Machine-learning estimates, not calculations

* polar orthorhombic HfO2, Fe atom occupying a Hf site beside substitutional Fe on the Hf sublattice: estimated HSE06 (remark: shallow levels aren't counted) transition level above valence band (-3/-4) 3.73 eV
* bixbyite Y2O3, Cd substituting for Y paired with F at an O site: ML-predicted HSE06 (remark: shallow levels aren't counted) energy of the 0/-2 transition above the valence band top 5.02 eV
* wurtzite BeO in P63mc, substitutional yttrium on the beryllium sublattice beside indium in place of one beryllium atom: surrogate HSE06 (remark: shallow levels aren't counted) position of the +2/0 level above the VBM 6.4 eV
* silicon, complex of O on the Si site and interstitial Cu: ML-predicted HSE06 (remark: shallow levels aren't counted) transition level above valence band (0/-1) 0.92 eV